SiAg4In2 (Pm) by ML-r²SCAN -> electrical resistivity at 300 K 15.5 uOhm cm
(100)-oriented tetragonal Al1 Au1 In2 Li2 Pd2 Pt3 surface (I-4m2, No. 119) by ML-r²SCAN -> specific surface energy 1.21 J/m^2
(113)-oriented tetragonal Cu1 Ga1 Ti6 surface (P4/mmm, No. 123) by ML-GGA-PBEsol -> work function Φ 4.00 eV
(071)-oriented orthorhombic Al7 As1 Ga24 surface (Imm2, No. 44) by ML-r²SCAN -> specific surface energy 0.61 J/m^2
orthorhombic Ag2 Nb1 Pt1 (Pmma, No. 51) by ML-r²SCAN -> ħω_p 5.14 eV
monoclinic Al2 O7 V2 (C2/m, No. 12) by ML-r²SCAN+U, with HSE06's ε∞ -> ε$_{s}$ 18.9
a-LaScO$_{3}$ on top of 1L tungsten diselenide by ML-r²SCAN with hybrid band edges (remark: a learned potential made the glass; this method failed a lab check) -> conduction band offset (barrier for electrons) 2.88 eV
monoclinic Mn1 Ni5 O12 Rh2 (Pc, No. 7) by ML-r²SCAN+U -> predicted band-gap energy 0.00 eV
Ag2HgSiS4 (I-42m), (001) surface by ML-r²SCAN+rVV10 -> ionization potential 5.26 eV
hexagonal Ba1 O19 Sb10 Si1 (P6$_{3}$, No. 173) by ML-HSE -> predicted band-gap energy 4.04 eV
1L MoSSe (S side down)/hafnium ditelluride by ML-r²SCAN+rVV10 with HSE06 band edges (remark: this method failed a lab check) -> n-type Schottky barrier 0.50 eV
amorphous Hf60Si22Y18 oxide by ML-r²SCAN+rVV10 (remark: a learned potential made the glass) -> energy of formation ΔE$_{f}$ -3.59 eV/atom
orthorhombic Rb$_{2}$Se$_{3}$(010)/tetragonal hafnium oxide (100) interface by ML-r²SCAN+rVV10 (remark: this method failed a lab check) -> work per unit area to separate the interface into two free surfaces 0.77 J/m^2
In$_{0.8125}$Al$_{0.125}$Ga$_{0.0625}$As/AlAsSb (75% Sb) heterostructure on a (001) InP substrate by ML-HSE06 + spin-orbit coupling (remark: this method failed a lab check) -> band offset CBM(AlAs$_{0.25}$Sb$_{0.75}$) − CBM(In$_{0.8125}$Al$_{0.125}$Ga$_{0.0625}$As) 0.89 eV
rhombohedral Ca2 O8 Pt3 (R-3m, No. 166), O-site Cl by ML-r²SCAN with HSE06 band edges (remark: further charges may be stable) -> ε(−1/0) − E$_{v}$ 2.01 eV
monoclinic lutetium niobate (110) on rhombohedral aluminum fluoride (01-12) by ML-r²SCAN+rVV10 with HSE06 band edges -> band offset VBM(LuNbO$_{4}$) − VBM(AlF$_{3}$) 4.69 eV